Au(001) deposited on ZnWO$_4$(010) was studied in ML-r²SCAN+rVV10 (remark: this method failed a lab check), where its ideal work of separation equals 0.62 J/m². Within ML-r²SCAN+rVV10, Pb(111) deposited on LiTaO$_3$(10−10) (remark: this method failed a lab check) is found to have an ideal work of separation of 0.35 J/m². Within ML-r²SCAN+rVV10, Pd(001) on Ta2C(01−12) (anti-CdI2 structure) (remark: this method failed a lab check) is found to have an ideal work of separation of 4.65 J/m². Within ML-r²SCAN+rVV10, K(110) deposited on N-terminated Ti$_3$AlN(001) (remark: this method failed a lab check) is found to have an ideal work of separation of 0.75 J/m².